Surrogate-model predictions

At the ML-predicted r2SCAN+rVV10 level, a film of Li (110) (Im3̄m) on Cu₃Au (100) (Pm3̄m) shows a work of separation of 2.3 J/m².

At the ML-predicted r2SCAN+rVV10 level, a film of Co (0001) (P6₃/mmc) on NbB₂ (0001) (P6/mmm) shows a work of separation of 5.3 J/m².

At the ML-predicted r2SCAN+rVV10 level, a film of Pd₂Si (0001) (P6̄2m) on K₃P (0001) (P6₃/mmc) (remark: this method failed a lab check: work of separation) shows a work of separation of 0.8 J/m².

At the ML-predicted r2SCAN+rVV10 level, Fm-3m Ir(100) on C2/m Hf2Te(100) shows a work of separation of 4.1 J/m².

At the ML-predicted r2SCAN+rVV10 level, Pnma SrZnO2(100) on F-43m BAs(111)B shows a work of separation of 1.2 J/m².

According to ML-predicted r2SCAN+rVV10, Pm-3m ScRh3(100) on P6/mmm FeSn(0001) has a work of separation of 4.4 J/m².

At the ML-predicted r2SCAN+rVV10 level, a film of BaNbO₃ (110) (Pm3̄m) on ZrTe₂ (0001) (P3̄m1) shows a work of separation of 0.6 J/m².

At the ML-predicted r2SCAN+rVV10 level, P63/mmc Ru(0001) on Im-3m K(110) shows a work of separation of 1.2 J/m².

According to ML-predicted r2SCAN+rVV10, a film of AgTcO₄ (001) (I4₁/a) on CaZnF₄ (001) (I4₁/a) has a work of separation of 0.8 J/m².

At the ML-predicted r2SCAN+rVV10 level, a film of ZnSiAs₂ (100) (I4̄2d) on Si (110) (Fd3̄m) shows a work of separation of 1.6 J/m².

At the ML-predicted r2SCAN+rVV10 level, Sn(100) on Ga2O3(11−20) (corundum structure) (remark: this method failed a lab check: a work of adhesion's change between two substrates) shows a work of separation of 0.6 J/m².

According to ML-predicted r2SCAN+rVV10, a film of NbRh₃ (111) (Pm3̄m) on NbAu₂ (101̄0) (P6/mmm) has a work of separation of 5.2 J/m².

According to ML-predicted r2SCAN+rVV10, a film of MgAg (111) (Pm3̄m) on Li₂Te (111) (Fm3̄m) (remark: this method failed a lab check: work of separation) has a work of separation of 1 J/m².

At the ML-predicted r2SCAN+rVV10 level, P6/mmm LaCu2(10-11) on Fm-3m TiC(100) shows a work of separation of 2.2 J/m².

According to ML-predicted r2SCAN+rVV10, a film of Sn (110) (I4₁/amd) on CoGe₂ (110) (Cmce) has a work of separation of 2 J/m².

According to ML-predicted r2SCAN+rVV10, a film of AlSb (110) (F4̄3m) on Bi₂OS₂ (001) (P4/nmm) has a work of separation of 0.4 J/m².

According to ML-predicted r2SCAN+rVV10, a film of Co₂B (110) (I4/mcm) on RbTbSe₂ (112̄0) (R3̄m) (remark: this method failed a lab check: work of separation) has a work of separation of 1.6 J/m².

At the ML-predicted r2SCAN+rVV10 level, a film of Ru₄Si₃ (001) (Pnma) on ScS (100) (Fm3̄m) shows a work of separation of 2 J/m².

According to ML-predicted r2SCAN+rVV10, Fm-3m TiC(100) on P4/mmm BaNb7O9(001) has a work of separation of 2.4 J/m².

At the ML-predicted r2SCAN+rVV10 level, a film of WC (112̄0) (P6̄m2) on ZnSnF₆ (011̄2) (R3̄) (remark: this method failed a lab check: work of separation) shows a work of separation of 1.3 J/m².

According to ML-predicted r2SCAN+rVV10, P-3m1 MgI2(0001) on I-42d CuGaTe2(110) has a work of separation of 0.2 J/m².

At the ML-predicted r2SCAN+rVV10 level, a film of Co₂AlSi₂ (011̄1) (P3̄m1) on LiF (100) (Fm3̄m) (remark: this method failed a lab check: work of separation) shows a work of separation of 0.6 J/m².

At the ML-predicted r2SCAN+rVV10 level, a film of TaSb₂ (101̄) (C2/m) on CaMgC₂O₆ (101̄1) (R3̄) (remark: this method failed a lab check: work of separation) shows a work of separation of 0.3 J/m².

According to ML-predicted r2SCAN+rVV10, Fm-3m Ir(110) on Im-3m Na(100) has a work of separation of 2.1 J/m².